Machine-learning estimates, not calculations

* I4/mmm HfH2(112) on Pm-3m HoTl(100): estimated r2SCAN+rVV10 work of separation 2.34 J/m²